{"compound": "Cs2RbGa3Si3", "space_group": "P63/mcm", "method": "ML-DFT-r2SCAN", "Young's modulus (Y) [GPa]": 53}
{"compound": "Be4As2S", "space_group": "I-4m2", "method": "ML-r²SCAN+rVV10", "Young's modulus (Y) [GPa]": 162}
{"compound": "Ir2C4N2H4SI2", "space_group": "P-1", "method": "ML-r²SCAN+rVV10", "Young's modulus (Y) [GPa]": 22.5}
{"compound": "CaMg8Al4", "space_group": "I4/mmm", "method": "ML-DFT-r2SCAN", "Young's modulus (Y) [GPa]": 74}